Li2MgCdF6 (P2_1/c) was studied in ML-r²SCAN, where its electronic permittivity by r2SCAN equals 2.16. KMgSb (P4/nmm) was studied in ML-HSE06, where its electronic permittivity equals 6.67. Sr5Ta4O15 (P-3m1) was studied in ML-r²SCAN, where its electronic permittivity by r2SCAN equals 4.24. SrBa2CrN4 (Pmn2_1) was studied in ML-HSE06, where its electronic permittivity equals 5.38. Li4Sc3Zr7Ir8Pd3Sn6Sb4 (Pm) was studied in ML-r²SCAN, where its electronic permittivity by r2SCAN equals 17.0. Within ML-r²SCAN+rVV10 and HSE06, C16H12I2CoRu8 (P-1) is found to have an electronic permittivity of 6.36. Within ML-r²SCAN+U, NbVO5 (Cc) is found to have an electronic permittivity of 4.88. Within ML-r²SCAN, SrLaScHfO6 (Pc) is found to have an electronic permittivity of 4.38.